The following values are all machine-learning estimates of the named functional's results, rather than calculations or measurements. Some random noise has been added.

For the binding energy (positive if they attract) (between neutral defects) of the $\mathrm{Re_{Si}}$–$\mathrm{P_{Ge}}$ pair in zinc-blende SiGe (F$\bar{4}$3m, ordered alloy), ML-estimated DFT-HSE06 yields 2.1 eV.
In ML-estimated DFT-r2SCAN, the segregation energy (dopant energy at the best interface site minus that inside the semiconductor) associated with an interface between Ti3Pt5 and Si(110) containing an extra hafnium atom between lattice sites (remark: an idealized interface) is -3.3 eV.
The predicted complex binding energy (> 0 is attractive) for neutral pair from neutral constituents for the complex formed by a B vacancy defect and Mg at the B position (Vac$_{B}$–Mg$_{B}$) in h-BN, using ML-estimated DFT-HSE06, is 3.3 eV.
What does ML-estimated DFT-r2SCAN give for the energy of segregation (dopant at the optimal interface site minus dopant in the semiconductor) of one silver atom in an interstitial position at the interface between ZrCu5 and Si(111) (remark: an idealized interface)? about -2.1 eV.
The ML-estimated DFT-HSE06 data give the binding energy (positive if bound) for neutral pair from neutral constituents for Ag on Si's site next to Sr on Ge's site in zinc-blende SiGe (F-43m, an ordered alloy) as 1.8 eV.
What does ML-estimated DFT-r2SCAN give for the work of separation (relaxed, with the impurity staying on whichever surface gives the lower energy) of an overlayer of Mo(110) on Ni2Si(100) with oxygen at an areal density of 12.9 nm^-2 at the buried interface (remark: not checked against measurements)? about 0.9 J/m^2.
Property: dopant segregation energy (positive if the dopant prefers the semiconductor interior to every interface site); system: the ZrGe/Ge(001) interface with one indium atom in place of a host Ge atom (remark: an idealized interface); ML-estimated DFT-r2SCAN value: -1.2 eV.
The ML-estimated DFT-HSE06 value of the binding energy for neutral pair from neutral constituents (isolated defects minus complex) for a pair made of a substitutional barium impurity and an interstitial hafnium atom in α-Ge is about 2.69 eV.
The stepwise interstitial binding energy that ML-estimated DFT-HSE06 assigns to a dopant-vacancy complex of composition P4V in diamond-cubic germanium (Fd3̄m, #227) with a single iron interstitial attached (remark: all defects neutral) is about 3.83 eV.
Q: What is the ML-estimated r2SCAN+rVV10 relaxed work of separation (cost per unit area of detaching the film, with the impurity on the more favourable face) for an overlayer of Sn(100) on β-gallia-structured Ga2O3(100) with nitrogen at 8.1 atoms per nm² at the buried interface (remark: this method failed a lab check: a work of adhesion's change between two substrates)? A: 0.5 J/m^2.
In ML-estimated DFT-HSE06, the attachment energy (one extra neutral interstitial joining a neutral cluster, positive if bound) associated with a single As2V defect in diamond cubic Si (Fd-3m) with an interstitial aluminum atom attached is 5.1 eV.
Using ML-estimated DFT-HSE06, we find that the binding energy (positive if they attract) (between neutral defects) for a pair made of Zn on the B site and Hf on the B site in c-BN is 4.5 eV.
ML-estimated DFT-HSE06 predicts the binding energy Eb for neutral pair from neutral constituents (positive means attraction) for a vacancy of W next to Sn on W's site in 2H-WSe2 (P63/mmc) to be 0.51 eV.
Property: relaxed work of separation; system: the interface between Rh(111) and Li2CO3(001) containing nitrogen at an areal density of 13.3 nm^-2 (remark: not checked against measurements); ML-estimated DFT-r2SCAN value: 0.0 J/m^2.
